Predictions of a model fitted to DFT (not simulated directly).

tetragonal LaO₆PtTa (P4₂nm) by ML-r2SCAN (remark: without LO-TO splitting) → highest zone-center phonon frequency 801 cm⁻¹